Estimated by a model fitted to DFT

Calculations on the Au(001)–ZnTiO₃(10−14) interface with ML-predicted r2SCAN+rVV10 (remark: this method failed a lab check: a work of adhesion's change between two substrates) yield a work of interfacial separation per unit area of 0.8 J m-2.
Calculations on the La(0001) [P6₃/mmc]/BaMg₂Bi₂(0001) [P-3m1] interface with ML-predicted r2SCAN+rVV10 (remark: this method failed a lab check: work of separation) yield an interface separation energy of 1.4 J m-2.
Calculations on the Ba₂ZrS₄(001) [I4/mmm]/HfZrO₄(001) [P-1] [baddeleyite (001)] interface with ML-predicted r2SCAN+rVV10 yield an interface separation energy of 1.1 J m-2.
With ML-predicted r2SCAN+rVV10, we obtain for Pnma NiGe(001) on P63/mmc Mg(10-10) an interface separation energy of 1.9 J m-2.